crystal	symmetry	system	method	E_surf [J m-2]
TaGaSn	F-43m	(110) face	ML-DFT-r2SCAN	1.17
Ta2O5	I4/m	(112) face	ML-DFT-r2SCAN	0.86